Estimates, from a fitted model

For each compound: ML-estimated bandgap [electron-volts]; ML-estimated Debye temperature θ_D [K]; ML-estimated highest optical phonon frequency [cm⁻¹]; ML-estimated bulk modulus K [gigapascals]; ML-estimated Hill shear modulus [GPa]
In1.68Ga0.32Se3 1.93 190 270 34.5 15.7
Zn2GeN2 [P42/mbc] 1.83 450 670 119 66
Mg5Zr2N6 2.42 680 680 144 109
Sr2Zr2Te2P6O25 4.54 400 1200 56 36.5
Li0.25SnAg0.25S4Pb1.75 1.50 190 380 36.9 17.8
Gd1.49Sc2.51S6 1.91 340 370 82 39.2
OsAsSe 0.99 390 340 154 111
Si0.026P0.0193Ge0.9467Sn0.008 0.71 350 390 70 43.6
SbPb2S2F3 [Cmcm] 2.40 190 410 35.8 18.8
LiAl(ClO3)4 7.49 310 1100 21.0 14.3
GdKSeO5 4.61 310 890 55 27.1
Ge8S9 1.64 270 330 36.2 21.6
Al4Si5Ni2O18 5.02 660 1100 112 61
LiSmSO 3.99 370 500 78 44.5
Ag2Dy2GeS6 2.38 250 380 64 27.3
Ca3.19Lu0.81Bi3 0.27 190 200 41.0 24.3